{"compound": "KCu2NbSe4", "space_group": "Ama2", "system": "Br_{Se} center", "method": "ML-r²SCAN+rVV10 with HSE06 band edges", "remark": "further charges may be stable", "charge-state transition level (+1/0) referenced to the VBM [eV]": 1.36}
{"compound": "SrCaCdP2", "space_group": "Cmc2_1", "system": "La_{Ca} center", "method": "ML-HSE06 hybrid DFT", "remark": "further charges may be stable", "charge-state transition level (+1/0) referenced to the VBM [eV]": 1.44}
{"compound": "Bi4Sb2O11", "space_group": "P-1", "system": "H_{i} center", "method": "ML-DD-RSH-CAM", "remark": "further charges may be stable", "charge-state transition level (+1/0) referenced to the VBM [eV]": 3.78}
{"compound": "Sm3Ga2Co2Sb3S7O7", "space_group": "Cm", "system": "interstitial S", "method": "ML-HSE06 hybrid DFT", "remark": "further charges may be stable; 4f levels left out", "charge-state transition level (+1/0) referenced to the VBM [eV]": 0.59}
{"compound": "Si3P4", "space_group": "P-43m", "system": "As_{Si} center", "method": "ML-r²SCAN with HSE06 band edges", "remark": "further charges may be stable", "charge-state transition level (+1/0) referenced to the VBM [eV]": 0.90}
{"compound": "La4Al2O9", "space_group": "P2_1/c", "system": "Mg_{Al} center", "method": "ML-HSE06 hybrid DFT", "remark": "further charges may be stable", "charge-state transition level (+1/0) referenced to the VBM [eV]": 0.55}
{"compound": "Bi4V2O11", "space_group": "P-1", "system": "Mo on V's site", "method": "ML-DD-RSH-CAM", "remark": "further charges may be stable", "charge-state transition level (+1/0) referenced to the VBM [eV]": 2.62}
{"compound": "Er2HfS5", "space_group": "Pnma", "system": "Cl_{S} center", "method": "ML-r²SCAN with HSE06 band edges", "remark": "further charges may be stable; 4f levels left out", "charge-state transition level (+1/0) referenced to the VBM [eV]": 2.04}
{"compound": "CaTb2PtO6", "space_group": "Cc", "system": "interstitial H", "method": "ML-r²SCAN+rVV10 with HSE06 band edges", "remark": "further charges may be stable; 4f levels left out", "charge-state transition level (+1/0) referenced to the VBM [eV]": 2.23}
{"compound": "arsenious sulfide", "space_group": "P2_1/c", "system": "Mo_{As} center", "method": "ML-HSE06 hybrid DFT", "remark": "further charges may be stable", "charge-state transition level (+1/0) referenced to the VBM [eV]": 0.92}
{"compound": "zinc germanium diarsenide", "space_group": "I-42d", "system": "Ge_{Zn} center", "method": "ML-HSE06 hybrid DFT", "remark": "further charges may be stable", "charge-state transition level (+1/0) referenced to the VBM [eV]": 1.00}
{"compound": "Ba3La4O9", "space_group": "R-3m", "system": "O vacancy", "method": "ML-r²SCAN with HSE06 band edges", "remark": "further charges may be stable", "charge-state transition level (+1/0) referenced to the VBM [eV]": 4.04}
{"compound": "Mg8Cd4Sb6O3", "space_group": "P-1", "system": "F on O's site", "method": "ML-r²SCAN+rVV10 with HSE06 band edges", "remark": "further charges may be stable", "charge-state transition level (+1/0) referenced to the VBM [eV]": 0.58}
{"compound": "BaZn3O4", "space_group": "Cm", "system": "H_{i} center", "method": "ML-r²SCAN with HSE06 band edges", "remark": "further charges may be stable", "charge-state transition level (+1/0) referenced to the VBM [eV]": 2.77}
{"compound": "Ba5Pt2O9", "space_group": "P321", "system": "Y on Ba's site", "method": "ML-r²SCAN with HSE06 band edges", "remark": "further charges may be stable", "charge-state transition level (+1/0) referenced to the VBM [eV]": 2.32}
{"compound": "trisodium yttrium hexafluoride", "space_group": "P2_1/c", "system": "V_{F} center", "method": "ML-r²SCAN with HSE06 band edges", "remark": "further charges may be stable", "charge-state transition level (+1/0) referenced to the VBM [eV]": 7.52}